Surrogate-model predictions

Crystal  Space group  Case  Functional  Remark  Result
hafnon, HfSiO4  -  Al at a site normally held by Hf in the first coordination shell of a single Y atom replacing Hf  surrogate HSE06  -  energy lowering upon pairing, Al_Hf(-1) + Y_Hf(-1) → Al_Hf–Y_Hf(-2) -0.19 eV
Si  -  +2 state of interstitially diffusing Pd, diamond-cubic  ML-estimated r2SCAN  -  long-range migration barrier 0.73 eV
α-GaN  -  single Hf atom replacing Ga and a single Be atom replacing Ga side by side  ML-estimated HSE06  -  binding energy at E_F = the valence band's top 0.19 eV
2H-WS2  -  substitutional Sb on the W sublattice paired with a H_i interstitial  ML-HSE06  -  fixed-charge binding energy for Sb_W(-1) + H_i(+1) → Sb_W–H_i(0) 0.83 eV
α-quartz SiO2  -  P_Si substitution next to an extra, interstitial K atom  surrogate HSE06  -  complex binding energy for total charge 0 2.17 eV
β-Si3N4  -  1NN complex of B substituting for Si with Fe at a site normally held by Si  ML-HSE06  -  binding energy of the -2 complex -0.35 eV
wurtzite AlN  -  substitutional La on the Al sublattice paired with Ti substituting for Al  ML-predicted HSE06  shallow levels aren't counted  +2/+1 ionization level above the VBM 0.09 eV
monoclinic HfO2  P21/c  complex of C at a Hf site and a Cr atom at an interstitial site  ML-predicted HSE06  shallow levels aren't counted  ε(+3/+2) above the valence band maximum 2.01 eV
wurtzite ZnO  -  Ge_Zn-V_Zn complex  estimated HSE06  -  energy lowering upon pairing, Ge_Zn(+2) + v_Zn(-2) → Ge_Zn–v_Zn(0) 2.19 eV
MgO  Fm-3m  nearest-neighbor pair of Y in place of one Mg atom and an Ag atom occupying a Mg site  estimated HSE06  shallow levels aren't counted  thermodynamic charge transition level (+2/+1) from the valence band 0.36 eV
anatase TiO2  -  vacancy of O next to interstitial Co  ML-estimated HSE06  shallow levels aren't counted  +5/+4 thermodynamic level below the CBM 2.28 eV
zinc-blende ZnSe  -  Ni-on-Zn substitution as a nearest neighbour of one Mo atom in place of a host Zn atom  ML-predicted HSE06  shallow levels aren't counted  thermodynamic charge transition level (+1/0) from the valence band 1.23 eV
crystalline InGaZnO4, with Ga and Zn ordered in rows  -  complex of Li occupying one Ga site and a single Y atom replacing Zn at nearest-neighbour separation  surrogate HSE06  -  binding energy (positive if they attract) (Li_Ga(-1) + Y_Zn(+1) → Li_Ga–Y_Zn(0)) 0.6 eV
bixbyite In2O3  -  F substituting for O in the first coordination shell of Ca at a site normally held by In  ML-HSE06  shallow levels aren't counted  thermodynamic +1/0 level above the valence band 0.33 eV
alpha-Al2O3  -  La on Al's site next to Te on O's site  surrogate HSE06  -  complex binding energy with E_F at the conduction band's bottom 0.57 eV
4H-SiC  -  Pt on C's site next to Re on C's site  surrogate HSE06  shallow levels aren't counted  transition level below conduction band (+3/+2) 2.15 eV
ZrO2  P21/c  interstitial cobalt diffusion, monoclinic, charge +3  ML-predicted HSE06  -  activation energy for migration 3.37 eV
zinc-blende SiGe  F-43m  phosphorus replacing a germanium atom next to interstitial manganese, an ordered alloy  ML-HSE06  shallow levels aren't counted  transition level for +1/0 relative to the VBM 0.85 eV
diamond-cubic Ge  Fd-3m  N_Ge-K_i complex  ML-HSE06  -  neutral complex dissociation energy 1.39 eV
zinc-blende InP  F-43m  Fe on In's site next to Lu on In's site  ML-HSE06  -  reaction energy gain for Fe_In(-1) + Lu_In(0) → Fe_In–Lu_In(-1) 0.03 eV
litharge-type SnO  -  1NN complex of I substituting for O with Ga occupying one Sn site  surrogate HSE06  shallow levels aren't counted  thermodynamic charge transition level (+1/0) from the valence band 0.09 eV
sinoite (Si2N2O)  -  Al on Si's site next to Na on Si's site  estimated HSE06  shallow levels aren't counted  distance of the 0/-1 level below the conduction band 5.17 eV
h-BN  P63/mmc  La at a site normally held by B and the Fe_i defect side by side  estimated HSE06  -  binding energy at E_F = mid-gap 1.05 eV
TaC  Fm-3m  vacancy-assisted Zn on Ta sites (with V_Ta), rock-salt  ML-predicted r2SCAN  -  kinetic barrier to long-range diffusion 4.35 eV
2H-MoS2  P63/mmc  Ga at a Mo site next to a Fe interstitial  ML-estimated HSE06  -  stabilization energy of the pair in Ga_Mo(-1) + Fe_i(+2) → Ga_Mo–Fe_i(+1) 1.42 eV
YOF  -  Br in interstitial configuration [+1], rhombohedral  ML-predicted HSE06  -  migration barrier 1.31 eV
rutile SnO2  -  Mo_Sn-W_Sn complex  estimated HSE06  shallow levels aren't counted  +4/+3 charge-state transition energy above the VBM 1.34 eV
monoclinic Ga2O3  -  B on Ga's site next to Re on Ga's site  surrogate HSE06  shallow levels aren't counted  transition level above valence band (+1/0) 3.6 eV
TaN  P-6m2  substitutional Bi on the N sublattice diffusing with a N vacancy, WC-type  surrogate r2SCAN  -  activation energy for migration 5.18 eV
zinc-blende CdTe  -  extra Cu atom between lattice sites in the first coordination shell of N substituting for Te  ML-predicted HSE06  -  binding energy of the pair in charge state 0 0.57 eV
LiTaO3  R3c  Sc interstitial [+1], rhombohedral  ML-estimated r2SCAN  -  migration barrier 1.54 eV
Hf0.5Zr0.5O2 in hafnia's polar orthorhombic form, with Hf and Zr in alternate (001) planes  -  nearest-neighbour pair of Al substituting for Zr and the K_Hf substitutional defect  ML-predicted HSE06  shallow levels aren't counted  0/-1 ionization level above the VBM 1.3 eV